A fitted model's guesses for materials that may not exist (not simulated directly).

I41md NbP(103) on Pnma YCrO3(001) by ML-r2SCAN+rVV10 with HSE06 band edges (remark: this method failed a lab check) -> electron barrier 2.0 eV